Estimates, from a fitted model

Columns: ML-estimated band gap E_g [electronvolts]; ML-estimated static dielectric constant ε_s; ML-estimated formation energy [eV/atom]; ML-estimated highest Γ-point phonon frequency [cm⁻¹]
KCu2PSe4: 2.2, 9.7, -0.49, 420
Ga2Ag2Te3S: 1.5, 11.2, -0.39, 327
NH2.82O0.18: 6.4, 4.06, -0.32, 3475
Cu2Hg0.96V0.04SnS4: 0.9, 14.5, -0.40, 361
Na3MoIO4: 4.1, 6.2, -2.0, 900
ZnSO3: 5.4, 8.4, -1.5, 1060
Cu2CdGeS3.8Se0.2: 1.9, 10.0, -0.51, 390
Cd0.97Zn0.03Te: 1.5, 10.2, -0.51, 159